Estimates, from a fitted model

For each compound: ML-estimated band-gap energy [eV]; ML-estimated polycrystalline shear modulus [GPa]
BaC2F2O3Rb: 4.8 15.3
Rb2AgInBr1.01I4.99: 2.1 7.0
FePTe: 0.31 106
W0.9Mo0.1Se2: 1.6 37.1
AgAlCl4: 4.9 5.4
Y3.92La0.08TiTe4O4: 0.22 27.1
tetragonal O5Sb5Tm9 [P4/n, No. 85]: 0.62 39.7
Zn3Ho2(PS4)4: 2.9 18.5
Cu2O2Pb2S2Zn: 1.5 35.0
Zn0.95Ca0.05S: 3.6 29.7
Mg3S2Se: 4.7 48.2
Ga2OSe3Zn: 2.7 27.8
La2Ag2TeSe6: 1.1 23.0
RbGd0.02Sm0.98Se2: 2.9 22.7
Rb0.1Cs0.9PbI3: 1.8 6.4
In1.93Zn0.07O3: 3.6 62
RbTb3Ga2S8: 2.7 25.0
AlNd3PtSe7: 1.6 29.4
K2BaGeSe4: 2.8 12.1
Tl0.735Ga0.71Ge0.285S1.94O0.06: 2.7 14.6
HfH4N2: 3.7 30.1
Cu6PSe5Br: 1.7 21.9
CdBiO2F: 3.1 28.4
SrIn0.4Fe1.6O4: 2.0 60
La0.04Nd0.96CrO3: 3.1 103
Rb2SnBr2.44O3.56: 3.2 8.9
Ba2O7Sb2: 3.8 71
Ga1.4Sb0.6Se0.003: 0.60 27.6
Gd12In5Sb3Se3S27: 2.0 28.9
Cu2.09Zn1.06Ge0.95S0.4Se3.6: 1.5 28.4
In3LaTe6: 0.69 16.6
Ge6N2O12Sr3: 4.4 41.9